A fitted model's guesses (not calculations).

When the CuGaS2(110) [I-42d]/CaAgAs(0001) [P-62m] interface, lattice match 2 is calculated with ML-r2SCAN+rVV10 (remark: this method failed a lab check), the ideal work of separation is 0.92 J/m^2.